glassy Ni57Y17Zr12B14 by ML-DFT-r2SCAN (remark: a learned potential made the glass) -> energy of formation -0.32 eV atom⁻¹
(Al2O3)0.692(La2O3)0.178(TiO2)0.131 glass by ML-r²SCAN+rVV10 (remark: a learned potential made the glass) -> energy of formation -3.36 eV atom⁻¹
amorphous Ti53Hf47 oxynitride with 35% N by ML-r²SCAN+rVV10 (remark: a learned potential made the glass) -> energy of formation -2.82 eV atom⁻¹
(TiO2)0.612(Ta2O5)0.176(SiO2)0.212 glass by ML-r²SCAN+rVV10 (remark: a learned potential made the glass) -> energy of formation -3.13 eV atom⁻¹
As10Te54Se36 glass by ML-r²SCAN+rVV10 (remark: a learned potential made the glass) -> energy of formation 0.09 eV atom⁻¹
(SiO2)0.659(Ga2O3)0.22(HfO2)0.122 glass by ML-r²SCAN+rVV10 (remark: a learned potential made the glass) -> energy of formation -2.68 eV atom⁻¹
amorphous Fe76Na13Ni11 by ML-DFT-r2SCAN (remark: a learned potential made the glass) -> energy of formation 0.21 eV atom⁻¹
glassy Ni69Zn22Hf9 by ML-DFT-r2SCAN (remark: a learned potential made the glass) -> energy of formation -0.16 eV atom⁻¹
(GeO2)0.913(Al2O3)0.06(La2O3)0.027 glass by ML-r²SCAN+rVV10 (remark: a learned potential made the glass) -> energy of formation -1.95 eV atom⁻¹
glassy Hf0.58Ta0.29Al0.07Zr0.06O2.11 by ML-r²SCAN+rVV10 (remark: a learned potential made the glass) -> energy of formation -3.48 eV atom⁻¹
Ge23As7Se70 glass by ML-r²SCAN+rVV10 (remark: a learned potential made the glass) -> energy of formation -0.14 eV atom⁻¹
Cu16Si41C43 glass (mass density 2.801 g cm⁻³) by ML-r²SCAN+rVV10 (remark: a learned potential made the glass) -> energy of formation 0.20 eV atom⁻¹
Ge10Si35Sb11Te44 glass by ML-r²SCAN+rVV10 (remark: a learned potential made the glass) -> energy of formation 0.07 eV atom⁻¹
(ZrO2)0.684(HfO2)0.193(Lu2O3)0.07(TiO2)0.053 glass by ML-r²SCAN+rVV10 (remark: a learned potential made the glass) -> energy of formation -3.69 eV atom⁻¹
amorphous Si56B44 oxynitride with 43% N by ML-r²SCAN+rVV10 (remark: a learned potential made the glass) -> energy of formation -1.92 eV atom⁻¹
amorphous Mg72Si28 oxynitride with 11% N by ML-r²SCAN+rVV10 (remark: a learned potential made the glass) -> energy of formation -2.75 eV atom⁻¹
(Al2O3)0.709(MgO)0.291 glass by ML-r²SCAN+rVV10 (remark: a learned potential made the glass) -> energy of formation -3.19 eV atom⁻¹
glassy Fe37Co27Al11P25 by ML-DFT-r2SCAN (remark: a learned potential made the glass) -> energy of formation -0.23 eV atom⁻¹
amorphous Si44Sn42Ge14 oxide by ML-r²SCAN+rVV10 (remark: a learned potential made the glass) -> energy of formation -2.21 eV atom⁻¹
amorphous Si84Ta9Zr7 oxide by ML-r²SCAN+rVV10 (remark: a learned potential made the glass) -> energy of formation -3.01 eV atom⁻¹
(TiO2)0.509(HfO2)0.335(Al2O3)0.156 glass by ML-r²SCAN+rVV10 (remark: a learned potential made the glass) -> energy of formation -3.41 eV atom⁻¹
glassy Ta61Ni39 by ML-DFT-r2SCAN (remark: a learned potential made the glass) -> energy of formation -0.02 eV atom⁻¹
glassy Fe70Al17La13 by ML-DFT-r2SCAN (remark: a learned potential made the glass) -> energy of formation 0.04 eV atom⁻¹
(ZnO)0.747(SiO2)0.2(La2O3)0.053 glass by ML-r²SCAN+rVV10 (remark: a learned potential made the glass) -> energy of formation -2.19 eV atom⁻¹
amorphous Fe77B20Nb3 by ML-DFT-r2SCAN (remark: a learned potential made the glass) -> energy of formation 0.03 eV atom⁻¹
amorphous Ge31In9S41Se19 by ML-r²SCAN+rVV10 (remark: a learned potential made the glass) -> energy of formation -0.30 eV atom⁻¹
amorphous Si45Al38P17 oxide by ML-r²SCAN+rVV10 (remark: a learned potential made the glass) -> energy of formation -2.93 eV atom⁻¹
amorphous Al47Zn28In25 oxide by ML-r²SCAN+rVV10 (remark: a learned potential made the glass) -> energy of formation -2.42 eV atom⁻¹
amorphous Zn62Ta15Ga13W10 oxide by ML-r²SCAN+rVV10 (remark: a learned potential made the glass) -> energy of formation -2.04 eV atom⁻¹
(SnO2)0.592(Al2O3)0.218(La2O3)0.19 glass by ML-r²SCAN+rVV10 (remark: a learned potential made the glass) -> energy of formation -2.72 eV atom⁻¹
amorphous Si21Te52S27 by ML-r²SCAN+rVV10 (remark: a learned potential made the glass) -> energy of formation -0.22 eV atom⁻¹
(ZrO2)0.76(SiO2)0.24 glass by ML-r²SCAN+rVV10 (remark: a learned potential made the glass) -> energy of formation -3.48 eV atom⁻¹